Source of all values: a machine-learned model estimating the named method's output, not calculations or measurements. Some random noise has been added.

Checked the surrogate r2SCAN+rVV10 work of separation after relaxation for an interface holding Cl at a coverage of 0.38 ML between titanium nitride (001) and magnesium oxide (110) (remark: this method failed a lab check: a work of adhesion's change between two substrates) and got about 1.1 J/m².
For the separation energy per unit area (after relaxation, impurity kept on the side that minimizes the energy) of gold(111) bonded to Ti-terminated lead titanate (100) with 9.2e14 S atoms per square centimetre in between (remark: not checked against measurements), surrogate DFT (r2SCAN) yields 0.4 J/m².
In the surrogate DFT (r2SCAN) description of an interface holding Cl at an areal density of 9.5 nm^-2 between platinum(001) and lanthanum oxyorthosilicate (100) (remark: not checked against measurements), the impurity-modified work of separation is 0.5 J/m².
Method: surrogate r2SCAN+rVV10; property: impurity-modified work of separation; structure: iridium(111) on PtCoO2(01-12) with 7.2e14 atoms/cm² of Al trapped beneath the film (remark: this method has passed no lab check, and failed one on pairs that react); value: 3.1 J/m².
Next is a layer of platinum(111) on a substrate of rutile-structured titanium dioxide (110) with Mg at an areal density of 7.8 nm^-2 sandwiched between them (remark: this method failed a lab check: a work of adhesion's change between two substrates), where surrogate r2SCAN+rVV10 puts the relaxed interfacial work of separation at 2.81 J/m².
The surrogate r2SCAN+rVV10 functional places the relaxed work of separation (cost per unit area of detaching the film, with the impurity on the more favourable face) for the gallium(010)-on-polar orthorhombic hafnia-structured zirconia(110) interface carrying 1 ML of O (remark: this method failed a lab check: a work of adhesion's change between two substrates) at 2.05 J/m².
The surrogate DFT (r2SCAN) work of separation for an overlayer of palladium(001) on molybdenum dioxide (100) with O at a dose of 3.7e14 cm^-2 at the buried interface (remark: not checked against measurements) is 0.79 J/m².
